What's the ML-estimated band gap of Rh0.55Al1.45O3? It's 3.08 electron-volts.